Surrogate-model predictions

compound & space group & system & functional & migration barrier [eV] \\
\hline
CaF2 & Fm-3m & Sn migration by the interstitial mechanism, fluorite-type, charge +4 & ML-predicted r²SCAN & 2.8 \\
cubic In2O3 (diindium trioxide) & Ia-3 & diffusion of interstitial Pd, bixbyite, 4+ charge state & ML-predicted r²SCAN & 1.64 \\
hexagonal AlN (aluminium nitride) & P6_3mc & diffusion of interstitial Mo, wurtzite, 1+ charge state & estimated HSE & 2.32 \\
cubic ZnS (zinc monosulfide) & F-43m & diffusion of the Zr(Zn)-V(Zn) complex, zinc-blende, 2- charge state & ML-predicted r²SCAN & 1.61 \\
trigonal GeO2 (germanium(IV) oxide) & P3_121 & diffusion of interstitial C, α-quartz, neutral charge state & ML-r²SCAN & 2.12 \\
monoclinic InGaZnO4 (indium gallium zinc oxide) & P2/m & diffusion of interstitial B, ordered crystalline, 1- charge state & ML-r²SCAN & 1.52 \\
hexagonal SiC (carborundum) & P6_3mc & diffusion of the Ti(C)-V(C) complex, 4H, 2+ charge state & estimated r²SCAN & 5.61 \\
cubic TiC (titanium(IV) carbide) & Fm-3m & diffusion of the Ga(C)-V(C) complex, rock-salt & surrogate r²SCAN & 4.88 \\
rhombohedral YOF (yttrium oxide fluoride) & R-3m & diffusion of the Fe(Y)-V(Y) complex, rhombohedral, 2+ charge state & surrogate r²SCAN & 3.42 \\
ZrO2 & P21/c & Cl migration by the vacancy mechanism, monoclinic, on O's site, paired with a vacancy of O, charge -1 & estimated r²SCAN & 2.87 \\
cubic Sc2O3 (scandium sesquioxide) & Ia-3 & diffusion of interstitial Pd, bixbyite, neutral charge state & ML-HSE & 0.97 \\
cubic Cu2O (red copper oxide) & Pn-3m & diffusion of interstitial P, cuprite, 3+ charge state & surrogate HSE & 1.01 \\
hexagonal WSe2 (tungsten(IV) selenide) & P6_3/mmc & diffusion of interstitial S, bulk 2H, 2+ charge state & estimated r²SCAN & 1.16 \\
cubic ZnTe (zinc telluride) & F-43m & diffusion of interstitial Bi, zinc-blende, 1- charge state & estimated HSE & 0.97 \\
cubic Si (elemental silicon) & Fd-3m & diffusion of interstitial C, diamond-cubic, 2- charge state & ML-predicted r²SCAN & 0.57 \\
hexagonal BeO (beryllium monoxide) & P6_3mc & diffusion of the Ta(Be)-V(Be) complex, wurtzite, 1- charge state & ML-HSE & 2.55 \\
tetragonal SnO (tin(II) oxide) & P4/nmm & diffusion of interstitial Fe, tetragonal, 1+ charge state & ML-predicted r²SCAN & 0.48 \\
monoclinic Ga2O3 (gallium sesquioxide) & C2/m & diffusion of interstitial Se, β-phase, 2+ charge state & surrogate r²SCAN & 0.75 \\
GaAs & F-43m & Si migration by the interstitial mechanism, zinc-blende, charge +1 & ML-r²SCAN & 0.82 \\
rhombohedral Al2O3 (aluminum(III) oxide) & R-3c & diffusion of interstitial N, corundum, 1- charge state & ML-HSE & 1.91 \\
trigonal SiO2 (silicon(IV) oxide) & P3_221 & diffusion of the F(O)-V(O) complex, α-quartz, 3+ charge state & surrogate r²SCAN & 3.41 \\
Si2N2O & Cmc21 & Pt migration by the interstitial mechanism, orthorhombic, charge +1 & ML-estimated r²SCAN & 0.65 \\
cubic CdTe (cadmium(II) telluride) & F-43m & diffusion of interstitial N, zinc-blende, neutral charge state & surrogate HSE & 0.92 \\
tetragonal TiO2 (titanium(IV) oxide) & I4_1/amd & diffusion of the Re(Ti)-V(Ti) complex, anatase, 3- charge state & ML-HSE & 2.93 \\